Predictions of a model fitted to DFT for materials that may not exist.

According to ML-r2SCAN+rVV10, amorphous Si19B46N23H12 (at.%, 2.204 g/cc) (remark: a learned potential made the glass) has a Young's modulus of 158 GPa.

According to ML-r2SCAN with HSE06 band edges, NbS on BP(001) (remark: this method failed a lab check) has an n-type SBH of 1.0 eV.

According to ML-DFT-r2SCAN, orthorhombic VGaMg2N4 (Pbca, #61) has a K0 of 148 GPa.

According to ML-r2SCAN+rVV10 with HSE06 band edges, a phosphorus-site vacancy (V(P)) in cubic ordered In0.875Ga0.125P (F-43m, #216) (in the growth environment that most promotes this defect) (remark: further charges may be stable) has a defect formation energy with EF halfway between the VBM and CBM of 1.8 eV.

At the ML-r2SCAN+U level, triclinic LaBCuTiO6 (P1, #1) (remark: without LO-TO splitting) shows a maximum zone-center phonon frequency (no LO-TO splitting) of 1159 cm^-1.

According to ML-r2SCAN+U, BF3 (Pnma) has a valence-band hole effective mass of 13 m₀.

According to ML-DFT-r2SCAN, the (0001) trigonal AlInMgF6 surface (P312, #149) (from the bulk band edges) has an IP of 6.2 eV.

According to ML-DFT-r2SCAN, a neutral molybdenum-site vacancy (V(Mo)) in rhombohedral MoIn6O12 (R-3, #148) (μ_Mo at the Mo-rich limit) has an energy of formation of 13.9 eV.

According to ML-RPBE, the (211) monoclinic Ru4U2Y3 surface (C2/m, #12) has a RPBE-calculated nitrogen adsorption energy ΔE_N* of -1.7 eV.

According to an ML model of a dielectric-dependent hybrid+SOC, the PbTiO3/LaAl0.5Sc0.5O3 interface on a (001) LSAT substrate (remark: this method failed a lab check) has a conduction band offset Ec(second layer) − Ec(first layer) of 2.8 eV.

At the ML-DFT-HSE06 level, Ga3Fe2Y3O12 garnet shows a heat of formation of -2.6 eV per atom.

According to ML-r2SCAN+rVV10, amorphous Si0.51Y0.19Mg0.18B0.12O1.11N0.37 (remark: a learned potential made the glass) has a mass density (ρ) of 3.2 g cm⁻³.

At the ML-r2SCAN+rVV10 with HSE06 band edges level, Fm-3m SrSe(100) on P4mm BaTiO3(100) shows a valence band offset Ev(film) − Ev(substrate) of 2.2 eV.

According to ML-DFT-HSE06, amorphous As39Sb22S39 (remark: a learned potential made the glass) has an estimated electronic band gap ignoring tail states of 1.9 eV.

According to ML-DFT-r2SCAN, the (011) orthorhombic Ra4S3O10 surface (Cmce, #64) (from the bulk band edges) has an IP of 4.6 eV.

According to ML-r2SCAN+rVV10 with HSE06 band edges, rhombohedral Sr2NBr(10-14) deposited on cubic ZrO2(110) has a valence band offset Ev(film) − Ev(substrate) of 1.8 eV.

At the ML-r2SCAN+rVV10 level, the (211) tetragonal Bi5Ni3La2Sr surface (P4/nmm, #129) shows a work function φ of 3.8 eV.

At the ML-DFT-r2SCAN level, monoclinic Sn3InSb (Cc, #9) shows an electrical resistivity at 300 K of 57 uOhm cm.

At the ML-DFT-r2SCAN level, Ti3NbGaCu7 (P4/mmm) shows a heat of formation of -0.1 eV per atom.

At the ML-DFT-HSE06 level, monoclinic FeSrF5 (C2/c, #15) shows an ε∞ of 2.1.

According to ML-DFT-r2SCAN, RbPO2NH (R-3) has an estimated bandgap energy of 5.9 eV.

At the ML-DFT-r2SCAN level, Tl2UW2O8 (P-1) shows a valence-band hole effective mass of 5 m₀.

According to ML-DFT-r2SCAN, Sc5Ag3Sn2Pd2 (P4/mmm) has a K0 of 96 GPa.

At the ML-r2SCAN+rVV10 level, triclinic AlRbGe3O8 (P-1, #2) shows a K0 of 53 GPa.

At the ML-r2SCAN+rVV10 level, monoclinic Ba3Se2S (C2/c, #15) shows a K0 of 42 GPa.

According to ML-r2SCAN+D4, trigonal CdOAgCl (P-3m1, #164) has a static relative permittivity of 10.

At the ML-HSE06, on the structure from r2SCANh level, Cd2AlSbO6 (P21/c) shows a high-frequency dielectric constant (HSE06) of 4.0.

According to ML-DFT-HSE06, antisite antimony on the oxygen sublattice (Sb(O)) in monoclinic Y3SbO3 (C2/m, #12) (remark: further charges may be stable) has an E(-/0) - E_VBM of 0.0 eV.

According to ML-r2SCAN+rVV10, SnSe2 monolayer on a NiTe2 electrode has an unrelaxed separation energy per unit area of 0.3 J m-2.

At the ML-DFT-r2SCAN level, rhombohedral ScY3Li4S8 (R-3m, #166) shows a heat of formation of -2.1 eV per atom.

According to ML-r2SCAN+rVV10, the Ti2PS2 homobilayer (remark: this method failed a lab check) has a work of adhesion (Wad) of 0.37 J m-2.

At the ML-r2SCAN+rVV10 level, monolayer GaSe on As(01-12) shows an unrelaxed separation energy per unit area of 0.3 J m-2.